Estimates for ideal, clean interfaces

| Crystal | Functional | Remark | W_sep [J/m^2] |
|---|---|---|---|
| Ag(111)/CaTi2O4(001) junction | ML-r2SCAN+rVV10 | - | 1.5 |
| YB2(11-20)/Ca3SiO(110) junction | ML-r2SCAN+rVV10 | this method failed a lab check: work of separation | 1.5 |
| IrGe(001)/Ge2ON2(110) junction | ML-r2SCAN+rVV10 | this method failed a lab check: work of separation | 2.2 |
| Fm-3m Cu(100) on I4/mmm TiGa3(101) | ML-r2SCAN+rVV10 | - | 2.9 |
| P6/mmm HfB2(10-11) on Fm-3m K2Pt(110) | ML-r2SCAN+rVV10 | this method failed a lab check: work of separation | 1.6 |
| SrNbO3(010)/orthorhombic SrZrO3(010) junction | ML-r2SCAN+rVV10 | this method failed a lab check: work of separation | 2.9 |
| Pm-3m Ba3SnO(100) on P42/mnm IrO2(101) | ML-r2SCAN+rVV10 | - | 2.5 |
| Pm-3m LaPb3(111) on P42/mnm MoO2(001) | ML-r2SCAN+rVV10 | - | 1.4 |
| Co(0001) deposited on NaCl(001) | ML-r2SCAN+rVV10 | this method failed a lab check: a work of adhesion's change between two substrates | 0.5 |
| AlB2(10-11)/TbHg(100) junction | ML-r2SCAN+rVV10 | - | 2.8 |
| Nb(110)/LaGaO3(100) junction | ML-r2SCAN+rVV10 | this method failed a lab check: work of separation | 2.8 |
| YSe(100)/Ag(100) junction | ML-r2SCAN+rVV10 | - | 1.3 |